Sr2Ag4GeSb3 (space group P-4m2); ML-r2SCAN; resistivity times mean free path 29.8 ×10⁻¹⁶ Ω m²
trigonal Ba3Mg2Au4Sn2 (space group P-3m1); ML-r2SCAN; resistivity times mean free path 24.0 ×10⁻¹⁶ Ω m²
orthorhombic ordered MnP0.25Sb0.75 (space group Pmm2); ML-r2SCAN; resistivity times mean free path 19.2 ×10⁻¹⁶ Ω m²
cubic La4Pd12Si (space group Im-3m); ML-r2SCAN; resistivity times mean free path 28.0 ×10⁻¹⁶ Ω m²
orthorhombic TaMnVNiP2 (space group Pmc21); ML-r2SCAN; resistivity times mean free path 50.8 ×10⁻¹⁶ Ω m²
orthorhombic FeNiSi (space group Cmcm); ML-r2SCAN; resistivity times mean free path 22.8 ×10⁻¹⁶ Ω m²
orthorhombic Y2FeIrZr4 (space group Amm2); ML-r2SCAN; resistivity times mean free path 25.2 ×10⁻¹⁶ Ω m²
monoclinic SrBa3Al (space group Cm); ML-r2SCAN; resistivity times mean free path 100 ×10⁻¹⁶ Ω m²
orthorhombic Hf8Fe15Cu5Rh20 (space group Cmmm); ML-r2SCAN; resistivity times mean free path 23.6 ×10⁻¹⁶ Ω m²
monoclinic Cs2Sc3Se6 (space group C2/m); ML-r2SCAN; resistivity times mean free path 53.3 ×10⁻¹⁶ Ω m²
tetragonal Mn2PtZn3 (space group P4/mmm); ML-r2SCAN; resistivity times mean free path 14.8 ×10⁻¹⁶ Ω m²
orthorhombic ordered Ba0.5Ca0.5Zn2 (space group Imm2); ML-r2SCAN; resistivity times mean free path 19.3 ×10⁻¹⁶ Ω m²